Estimates, from a fitted model

# ML-estimated fundamental band gap [electron volts]; ML-estimated formation enthalpy [eV/atom]; ML-estimated room-temperature thermal conductivity [W/mK]; ML-estimated polycrystalline shear modulus [GPa]; ML-estimated Young modulus [GPa]
Cu0.29Ag0.71I = 2.87 -0.34 0.302 7.6 21.2
In₀.₀₅Ga₀.₉₅Sb = 0.66 -0.21 13.5 32.2 78
ZnNbO2N (Pm-3m) = 2.26 -1.82 3.35 81 218
Ba₂.₉₂Sr₀.₀₈B₃Pb₂ClO₉ = 3.81 -2.59 1.16 24.6 63
Ba₃SmInSe₆ = 2.23 -1.92 0.55 22.4 57
Sr₅Sn₂Sb₆ = 0.31 -0.87 0.94 21.6 54
Mg₀.₉₅Ni₀.₀₅F₂ = 8.81 -3.78 11.4 57 140
Li₃PSe₃ = 2.70 -0.98 1.24 12.6 32.1